Rough figures, taken from calculations and perturbed at random

approximate HSE06 predicts that Sr replacing a Hf atom next to Sr on the Hf site in monoclinic HfO2 (remark: the host may rearrange around Sr_Hf–Sr_Hf(0); the host may rearrange around Sr_Hf(0)) has a binding energy with pair and constituents neutral of 1.98 eV.

approximate HSE06 predicts that carbon replacing a silicon atom next to an extra, interstitial nitrogen atom in 4H-SiC in P63mc (remark: C_Si–N_i(0) can rearrange into a lower defect; C_Si–N_i(-1) can rearrange into a lower defect; C_Si–N_i can rearrange into a lower defect) has a 0/-1 charge-state transition energy above the VBM of 2.21 eV.